Calculated results with some random noise added

When the Lu_Hf-Ti_Hf complex in monoclinic HfO2 (P21/c) is calculated with approximate HSE06, the pair binding energy (Lu_Hf(0) + Ti_Hf(0) → Lu_Hf–Ti_Hf(0)) is 0.43 eV.